Estimated by a model fitted to DFT

## MnPd(001) on an YScO₃(100) substrate
estimated r2SCAN+rVV10 results
remark: this method failed a lab check: work of separation
W_sep: 1.75 J/m²

## Ba(110)/RhSi(110) (FeSi structure) interface
estimated r2SCAN+rVV10 results
remark: this method has passed no lab check, and failed one on pairs that react
W_sep: 2.07 J/m²

## rhombohedral LaAlO₃(101̄4) on a Sr₃BiN(110) substrate
estimated r2SCAN+rVV10 results
W_sep: 1.03 J/m²

## Cmcm HfTe5(010) on P213 PtAl(111)
estimated r2SCAN+rVV10 results
W_sep: 1.08 J/m²

## Cu(110) on a CoGe₂(111) substrate
estimated r2SCAN+rVV10 results
W_sep: 2.8 J/m²

## Pm-3m YMg(110) on P6222 NbSi2(10-10)
estimated r2SCAN+rVV10 results
W_sep: 3.02 J/m²

## Fm-3m CeO2(110) on P63/mmc K3Sb(0001)
estimated r2SCAN+rVV10 results
W_sep: 0.85 J/m²

## HoRh(110) on a Ni₃C(011̄2) substrate
estimated r2SCAN+rVV10 results
W_sep: 3.58 J/m²